# Neural-network predictions for possibly hypothetical materials (not first-principles results)

Calculations on V6Ge5Ir [Immm] with ML-r2SCAN yield an elastic modulus of 224 GPa.